Surrogate-model predictions

We ran surrogate HSE06 on Sc on Si's site next to interstitial vanadium (V, which isn't a vacancy) in diamond cubic Si (space group Fd-3m) and found that its binding energy (positive if they attract) (between neutral defects) is 1.76 eV. We ran estimated HSE06 on Fe on In's site next to Si on In's site in bixbyite In2O3 (space group Ia-3) and found that its binding energy (positive if they attract) (Fe_In(+1) + Si_In(+1) → Fe_In–Si_In(+2)) is 0.08 eV. When a nearest-neighbor Kᵢ–B_Sn pair in alpha-SnO (space group P4/nmm) is calculated with estimated HSE06, the binding energy (positive if they attract) (Fermi level at the valence band's top) is -0.12 eV. We ran ML-estimated HSE06 on a nearest-neighbor Sr_Hf–Al_Hf pair in orthorhombic HfO₂ (space group Pca2₁) and found that its binding energy (positive if they attract) (between neutral defects) is 1.45 eV. We ran estimated HSE06 on a nearest-neighbor Ge_Si–As_N pair in beta-Si₃N₄ (space group P6₃/m) and found that its binding energy (positive if they attract) (As_N(0) + Ge_Si(-2) → As_N–Ge_Si(-2)) is 1.03 eV. When a nearest-neighbor Liᵢ–Zr_La pair in A-La₂O₃ is calculated with ML-HSE06, the binding energy (positive if they attract) (between neutral defects) is 0.75 eV. We ran ML-HSE06 on a nearest-neighbor Fᵢ–V_Zn pair in cubic ZnS and found that its binding energy (positive if they attract) (v_Zn(-2) + F_i(-1) → v_Zn–F_i(-3)) is -0.87 eV. When a nearest-neighbor Se_F–Cl_F pair in fluorite CaF₂ is calculated with estimated HSE06, the binding energy (positive if they attract) (Cl_F(0) + Se_F(+2) → Cl_F–Se_F(+2)) is 1.65 eV. When a nearest-neighbor Si_Zn–Be_Zn pair in B4 ZnO is calculated with estimated HSE06, the binding energy (positive if they attract) (between neutral defects) is 0.03 eV. We ran ML-estimated HSE06 on a nearest-neighbor Se_O–F_O pair in rocksalt MgO and found that its binding energy (positive if they attract) (F_O(+1) + Se_O(0) → F_O–Se_O(+1)) is 0.18 eV. We ran surrogate HSE06 on Sn on Ga's site next to interstitial Li in wurtzite GaN (space group P63mc) and found that its binding energy (positive if they attract) (Fermi level at the valence band's top) is -0.45 eV. We ran surrogate HSE06 on S on Te's site next to interstitial Mn in ZnTe (space group F-43m) and found that its binding energy (positive if they attract) (Fermi level at mid-gap) is 0.34 eV. When a nearest-neighbor Na_Al–Li_Al pair in α-Al₂O₃ is calculated with ML-HSE06, the binding energy (positive if they attract) (between neutral defects) is 1.8 eV. We ran ML-estimated HSE06 on a nearest-neighbor Fᵢ–Y_Si pair in zircon-type HfSiO₄ and found that its binding energy (positive if they attract) (Fermi level at mid-gap) is 0.31 eV. When a nearest-neighbor Te_Se–Sn_W pair in 2H-WSe₂ is calculated with ML-estimated HSE06, the binding energy (positive if they attract) (Sn_W(0) + Te_Se(0) → Sn_W–Te_Se(0)) is -0.07 eV. We ran estimated HSE06 on a nearest-neighbor Naᵢ–W_Zr pair in monoclinic ZrO₂ (space group P2₁/c) and found that its binding energy (positive if they attract) (Fermi level at the conduction band's bottom) is 0.54 eV. We ran estimated HSE06 on a nearest-neighbor V_B–As_B pair in cubic BAs (space group F-43m) and found that its binding energy (positive if they attract) (As_B(+2) + v_B(-1) → As_B–v_B(+1)) is 1.64 eV. When a complex of vanadium in an interstitial position and C in an interstitial position in diamond-cubic Ge is calculated with ML-estimated HSE06, the binding energy (positive if they attract) (C_i(0) + vanadium_i(+1) → C_i–vanadium_i(+1)) is 1.68 eV. We ran surrogate HSE06 on a nearest-neighbor Feᵢ–Li_Al pair in wurtzite AlN and found that its binding energy (positive if they attract) (Li_Al(-1) + Fe_i(+1) → Li_Al–Fe_i(0)) is 2.81 eV. When a nearest-neighbor Niᵢ–Sr_La pair in rhombohedral LaAlO₃ (space group R-3c) is calculated with estimated HSE06, the binding energy (positive if they attract) (Sr_La(-1) + Ni_i(0) → Sr_La–Ni_i(-1)) is 0.21 eV. We ran estimated HSE06 on a nearest-neighbor Naᵢ–Re_Mo pair in 2H-MoS₂ (space group P6₃/mmc) and found that its binding energy (positive if they attract) (Re_Mo(0) + Na_i(+1) + e⁻ → Re_Mo–Na_i(0)) is -0.04 eV. When a nearest-neighbor Zn_Ga–Y_Ga pair in monoclinic InGaZnO₄ (space group P2/m) (modeled as an ordered alloy) is calculated with ML-predicted HSE06, the binding energy (positive if they attract) (Y_Ga(0) + Zn_Ga(0) → Y_Ga–Zn_Ga(0)) is 0.15 eV. When a vacancy of Ti next to interstitial vanadium (V, which isn't a vacancy) in anatase TiO2 (space group I41/amd) is calculated with ML-predicted HSE06, the binding energy (positive if they attract) (v_Ti(-4) + vanadium_i(+3) → v_Ti–vanadium_i(-1)) is 2.83 eV. When a nearest-neighbor Cuᵢ–C_Zr pair in monoclinic HfZrO₄ (space group Pc) (modeled as an ordered alloy) is calculated with estimated HSE06, the binding energy (positive if they attract) (between neutral defects) is 2.28 eV. When Sn on Si's site next to Sn on Si's site in α-quartz SiO2 (space group P3221) is calculated with ML-HSE06, the binding energy (positive if they attract) (between neutral defects) is -0.15 eV. When a nearest-neighbor Feᵢ–V_O pair in zircon-type ZrSiO₄ is calculated with ML-HSE06, the binding energy (positive if they attract) (between neutral defects) is 1.04 eV. We ran surrogate HSE06 on a nearest-neighbor Ta_Y–Ga_Y pair in bixbyite Y₂O₃ and found that its binding energy (positive if they attract) (Ga_Y(-2) + Ta_Y(0) → Ga_Y–Ta_Y(-2)) is 0.55 eV. We ran ML-predicted HSE06 on a nearest-neighbor Ta_Ga–Se_P pair in zincblende GaP (space group F-43m) and found that its binding energy (positive if they attract) (Se_P(+1) + Ta_Ga(+1) → Se_P–Ta_Ga(+2)) is -0.27 eV. We ran estimated HSE06 on a nearest-neighbor Sc_Ga–Nb_Ga pair in zincblende GaAs and found that its binding energy (positive if they attract) (Nb_Ga(+1) + Sc_Ga(0) → Nb_Ga–Sc_Ga(+1)) is 0.08 eV. We ran ML-HSE06 on a nearest-neighbor Kᵢ–K_B pair in zincblende BN and found that its binding energy (positive if they attract) (K_B(-2) + K_i(+1) → K_B–K_i(-1)) is 2.21 eV. When a nearest-neighbor Mg_In–B_In pair in zincblende InP is calculated with ML-HSE06, the binding energy (positive if they attract) (B_In(0) + Mg_In(-1) → B_In–Mg_In(-1)) is 0.02 eV. When a nearest-neighbor Sc_Si–Ag_Si pair in 4H-SiC (space group P6₃mc) is calculated with estimated HSE06, the binding energy (positive if they attract) (Fermi level at the valence band's top) is 0.17 eV.